| Formula | Space group | Functional | Elastic modulus c13 [GPa] |
|---|---|---|---|
| PtLuAs | P6₃/mmc | ML-r2SCAN | 76 |
| Ce₄AsTe₂Se | P2/m | ML-r²SCAN+rVV10 | 45 |
| Pb₂Sr₃O₇ | I4/mmm | ML-r2SCAN | 71 |
| Zn₁₅Ag₂Sr₂ | R-3m | ML-r2SCAN | 43 |